{"compound": "Ca5La5CoNi2", "space_group": "P1", "method": "ML-r2SCAN", "net magnetization [μB/atom]": 0.004}
{"compound": "La4SiBN", "space_group": "Cmcm", "method": "ML-r²SCAN+rVV10", "net magnetization [μB/atom]": 0.007}